Surrogate-model predictions

When CsCl-type TmTl (110) on B2 ErMg (110) is calculated with surrogate r2SCAN+rVV10, the work of separation per unit area is 2.23 J m-2.

We ran surrogate r2SCAN+rVV10 on Pm-3m BaMoO3(110) on Pm-3m KMgF3(100) (remark: this method failed a lab check: work of separation) and found that its work of separation per unit area is 0.99 J m-2.